Source of all values: a machine-learned model estimating the named method's output, not calculations or measurements. Some random noise has been added.

The short answer is that the surrogate r²SCAN+rVV10 work of separation after relaxation for Ni(111) deposited over a sheet density of 7.2e14 boron atoms per cm² on PtCoO2(01-12) (remark: this method has passed no lab check, and failed one on pairs that react) is 2.6 J/m².
What does surrogate r²SCAN+rVV10 give for the work of separation (relaxed, with the impurity staying on whichever surface gives the lower energy) of Nb(110) bonded to polar orthorhombic hafnia-type HfO2(210) with chromium at a dose of 3.5e14 cm^-2 in between (remark: this method failed a lab check: a work of adhesion's change between two substrates)? 2.2 J/m².
In the surrogate r²SCAN description of VC(001) coated with Ni(001), with 7.8 atoms/nm² of fluorine at the boundary (remark: not checked against measurements), the relaxed separation work is about 0.98 J/m².
Based on surrogate r²SCAN, the relaxed separation energy per unit area for Au(111) on CeO2(110) with chromium at a dose of 4.8e14 cm^-2 where the two meet (remark: not checked against measurements) is estimated at 2.1 J/m².
For the film-substrate work of separation (including relaxation, with the impurity remaining on the surface where it is more stable) for the TiN(001)/Al-terminated Ti2AlC(0001) interface with fluorine at 5.2 atoms per nm² (remark: not checked against measurements), the surrogate r²SCAN value is about 0.7 J/m².
Q: What is the surrogate r²SCAN relaxed separation work (lower of the values for leaving the impurity on the film or on the substrate) for the Au(111)/Ti-terminated PbTiO3(100) interface with aluminum at a dose of 7.7e14 cm^-2 (remark: not checked against measurements)? A: about 1.1 J/m².
Applied to the Pt(111)-on-InTaO4(-111) interface carrying 4.9 oxygen atoms per square nanometre (remark: this method failed a lab check: a work of adhesion's change between two substrates), surrogate r²SCAN+rVV10 gives the relaxed work of separation (impurity left on the energetically preferred surface) as 0.7 J/m².
[surrogate r²SCAN+rVV10] The relaxed separation work for La2SiO5(100) covered first with fluorine at a coverage of 1/2 ML and then with Pt(001) (remark: this method failed a lab check: a work of adhesion's change between two substrates) is 1.22 J/m².
When NiSi2(110) covered first with a sheet density of 8.6e14 boron atoms per cm² and then with Au(111) (remark: not checked against measurements) is treated with surrogate r²SCAN, the separation energy per unit area (after relaxation, impurity kept on the side that minimizes the energy) is 1.4 J/m².
When the Al3Sc(111)/WSi2(001) interface with 2/3 ML of zirconium (remark: not checked against measurements) is treated with surrogate r²SCAN, the relaxed separation work is 2.8 J/m².
In this work, the work of adhesion (energy per area to part the interface into relaxed surfaces, leaving the impurity where the energy is lower) for the Ag(111)/rutile-type GeO2(101) interface with 9.7 atoms/nm² of carbon (remark: this method failed a lab check: a work of adhesion's change between two substrates) at the surrogate r²SCAN+rVV10 level is 0.8 J/m².
Note that the surrogate r²SCAN+rVV10 work of separation for a layer of Sn(100) on a substrate of Ni2B(101) with 11.3 fluorine atoms per square nanometre sandwiched between them (remark: this method has passed no lab check, and failed one on pairs that react) is about 1.6 J/m².
When Mg(0001) in contact with TiB(210) across an interface containing 5.1 boron atoms per square nanometre (remark: this method has passed no lab check, and failed one on pairs that react) is treated with surrogate r²SCAN+rVV10, the relaxed work of separation is 2.50 J/m².
